Estimated by a model fitted to DFT

orthorhombic BiTi8O7(010)/orthorhombic Na2PtO2(001) interface / ML-estimated r²SCAN+rVV10 (remark: this method failed a lab check: work of separation) / separation work 1.07 J/m2
Fm-3m ScB12(110) on Fm-3m Pt(111) / ML-estimated r²SCAN+rVV10 / separation work 4.59 J/m2
orthorhombic InBr(010)/zircon-type ZrSiO4(110) interface / ML-estimated r²SCAN+rVV10 / separation work 0.33 J/m2
orthorhombic Nb5B6(010)/orthorhombic SnS(100) interface / ML-estimated r²SCAN+rVV10 (remark: this method failed a lab check: work of separation) / separation work 2.61 J/m2
O-terminated PtCoO2(01−11) with a Rh(001) overlayer / ML-estimated r²SCAN+rVV10 (remark: this method has passed no lab check, and failed one on pairs that react) / ideal work of separation (W_sep) 2.83 J/m2
tetragonal ZrSiS(001)/orthorhombic AgCuS(010) interface / ML-estimated r²SCAN+rVV10 (remark: this method failed a lab check: work of separation) / separation work 0.6 J/m2
tetragonal Y2BiO2(101)/hexagonal NbN(10-11) interface / ML-estimated r²SCAN+rVV10 / separation work 2.44 J/m2
CeO2(110) with a V(110) overlayer / ML-estimated r²SCAN+rVV10 (remark: this method failed a lab check: a work of adhesion's change between two substrates) / ideal work of separation (W_sep) 3.28 J/m2
WC-type ZrTe(11-20)/cubic PbTe(100) interface / ML-estimated r²SCAN+rVV10 (remark: this method failed a lab check: work of separation) / separation work 0.97 J/m2
ZrSi2-type HfGe2(010)/pyrite-type PdAs2(100) interface / ML-estimated r²SCAN+rVV10 / separation work 2.27 J/m2
tetragonal Zr2Ni(101)/hexagonal Dy(0001) interface / ML-estimated r²SCAN+rVV10 / separation work 2.79 J/m2
bcc Na(100)/tetragonal CrO2(100) interface / ML-estimated r²SCAN+rVV10 / separation work 2.13 J/m2